Approximate values: calculated results with some random noise added.

Question: For the In0.1875Al0.6875Ga0.125N/AlxGa1−xN (x = 0.1875) heterojunction (substrate: GaN(0001)) (remark: this method failed a lab check: barrier for holes), what is the VBM of In0.1875Al0.6875Ga0.125N relative to Al0.1875Ga0.8125N in approximate HSE06 + SOC? Answer: -0.2 eV.
The predicted VBM of GaAs0.625Sb0.375 relative to GaAs0.75Sb0.25 for the GaAs1−xSbx (x = 0.375)/GaAs1−xSbx (x = 0.25) heterojunction (substrate: In0.4375Al0.5625As(001)), using approximate HSE06 + SOC, is -0.1 eV.
Within approximate HSE06 + SOC, the VBM of In0.625Al0.375P relative to Al0.25Ga0.75As0.75P0.25 for the InxAl1−xP (x = 0.625)/Al0.25Ga0.75As0.75P0.25 heterojunction (substrate: AlP0.625Sb0.375(001)) comes to -0.29 eV.
Approximate HSE06 + SOC predicts the VBM of In0.8125Al0.0625Ga0.125As relative to In0.1875Ga0.8125Sb for In0.8125Al0.0625Ga0.125As/In0.1875Ga0.8125Sb on GaSb(001) to be -0.76 eV.
What does approximate HSE06 + SOC give for the VBM of Al0.8125Ga0.1875N relative to Al0.6875Ga0.3125N of the AlxGa1−xN (x = 0.8125)/AlxGa1−xN (x = 0.6875) heterojunction (substrate: AlN(0001)) (remark: this method failed a lab check: barrier for holes)? about -0.1 eV.
What does approximate HSE06 + SOC give for the VBM of In0.375Al0.1875Ga0.4375As relative to Al0.4375Ga0.5625As0.4375Sb0.5625 of the In0.375Al0.1875Ga0.4375As/Al0.4375Ga0.5625As0.4375Sb0.5625 heterojunction (substrate: InP(001))? about -0.4 eV.
When the AlAs/AlAs1−xPx (x = 0.375) heterojunction (substrate: GaAs(001)) is treated with approximate HSE06 + SOC, the VBM of AlAs relative to AlAs0.625P0.375 is about 0.0 eV.
At the approximate HSE06 + SOC level, the VBM of Si relative to Si0.875Ge0.125 for the Si/Si1−xGex (x = 0.125) heterojunction (substrate: Si(110)) is -0.24 eV.
Evaluating the VBM of In0.4375Al0.5625As relative to GaP0.375Sb0.625 for the InxAl1−xAs (x = 0.4375)/GaP1−xSbx (x = 0.625) heterojunction (substrate: AlAs0.625Sb0.375(001)) with approximate HSE06 + SOC gives -0.78 eV.
[approximate HSE06 + SOC] The VBM of In0.5Ga0.5As0.8125P0.1875 relative to In0.4375Al0.0625Ga0.5As for In0.5Ga0.5As0.8125P0.1875/In0.4375Al0.0625Ga0.5As on InP(001) is about -0.01 eV.
We consider the BiScO3/BaxSr1−xHfO3 (x = 0.5) heterojunction (substrate: Ba0.5Sr0.5HfO3(001)), for which the approximate dielectric-dependent hybrid + SOC VBM of BiScO3 relative to Ba0.5Sr0.5HfO3 is about 1.10 eV.
